FeAgCu2 in P4/mmm was studied in ML-r²SCAN, where its formation enthalpy equals 0.16 eV per atom.
Rh3In in I4/mmm was studied in ML-HSE06, where its predicted bandgap equals 0.00 eV.
In0.5625Al0.4375As0.9375P0.0625/InAs0.75Sb0.25 on InAs0.3125P0.6875(110) was studied in ML-HSE06 + SOC (remark: this method failed a lab check), where its VBM of In₀.₅₆₂₅Al₀.₄₃₇₅As₀.₉₃₇₅P₀.₀₆₂₅ relative to InAs₀.₇₅Sb₀.₂₅ equals -0.70 eV.
the bismuth indium niobium oxide Bi₂InNbO₇ in Imma was studied in ML-HSE06, where its predicted bandgap equals 3.08 eV.
the Pt₃Ni/SiO₂ interface was studied in ML-r²SCAN (remark: a learned potential made the glass; this method failed a lab check), where its gate electrode EWF equals 5.01 eV.
Within an ML model of a learned potential, amorphous As57La37Mg6 oxide is found to have a density (d) of 4.77 g/cm3.
Within ML-r²SCAN, Zn12Ni10Pd5 in P42/n is found to have an ωp of 4.33 eV.
the bismuth palladium oxide Bi₂PdO₄ in P4/ncc was studied in ML-HSE06, where its predicted bandgap equals 1.42 eV.